formula	space group	case	functional	remark	result
Cr4GaInLiNaO16	P-1	-	ML-HSE06	-	high-frequency dielectric constant ε_∞ 3.42
amorphous Mo72Ti16Hf12 oxide	-	-	ML-r²SCAN+rVV10	a learned potential made the glass	volumetric mass density 4.97 g cm⁻³
Y2MnIn8	P4/mmm	(101) surface	ML-r2SCAN	-	γ_surf 0.86 J/m^2
ordered Cr2Se0.5S2.5	Iba2	(011) surface plane	ML-r²SCAN+rVV10	-	valence band maximum below the vacuum level 5.68 eV
CrO56Si8V15	P1	-	ML-r²SCAN+U	-	average electron effective mass 15.8 mₑ
BiMgO3	R3	-	ML-r2SCAN	-	electronic contribution to the dielectric constant from r2SCAN 5.14
Ga3Ta on amorphous ZrO2 with 2 O/nm² between them	-	-	ML-r2SCAN	a learned potential made the glass	work of separation W_sep without relaxation 1.91 J/m^2
LuNO2Sn	I212121	point defect V_N⁰, nitrogen-rich environment	ML-r2SCAN	-	ΔE_f 2.44 eV
LaRuIn4	Cmcm	(010) surface	ML-r2SCAN	-	γ_surf 0.91 J/m^2
hexagonal Ru(0001)/orthorhombic CsO(011) stack	-	-	ML-r²SCAN+rVV10	this method failed a lab check	W_sep 0.57 J/m^2
1L-α-In2Se3 (tetrahedral In down) in contact with Pd(110)	-	-	ML-r²SCAN+rVV10 with HSE06 band edges	this method failed a lab check	n-type SBH 0.51 eV
β-Al1.5Ga0.5O3/β-In1.25Ga0.75O3 on β-Ga2O3(010)	-	-	an ML model of a dielectric-dependent hybrid + spin-orbit coupling	this method failed a lab check	CBM of β-In1.25Ga0.75O3 relative to β-Al1.5Ga0.5O3 -2.46 eV
Mg3Ga2P4 (magnesium gallium phosphide)	I-42m	P and Ga on each other's sites, charge: 0	ML-r²SCAN+rVV10	-	antisite pair formation energy (nearby sites) 2.56 eV
InAl2P3	Cc	Ir on In's site	ML-r²SCAN with HSE06 band edges	further charges may be stable	E(0/+) - E_VBM 0.72 eV
B2Ba2CaO6	C2/m	-	ML-r2SCAN	-	ε(0) 11.5
CSc6Se5	C2/m	-	ML-HSE06	-	predicted VBM–CBM gap 0.00 eV